Estimates, from a fitted model

For each compound: ML-estimated lattice parameter a [ångströms]; ML-estimated average volume per atom [Å³]; ML-estimated thermal conductivity [W/(m K)]
Na4AlNi3O8 [R-3m] | 3.49, 10.1, 4.6
ZnPHO4 [R-3] | 10.9, 12.0, 2.4
SrCa2MgSi2O8 [P-3] | 6.15, 12.1, 2.6
antiperovskite Nd3TlN | 4.96, 25, 17
EuAl3Sb4O12 [R32] | 9.7, 15.0, 2.7
Sb12Co [I4/mmm] | 7.2, 28, 8
Zr2PtP2 [P63/mmc] | 3.78, 17.0, 11
V2NiH12Ge4N8O8 [R-3] | 8.4, 10.5, 3.4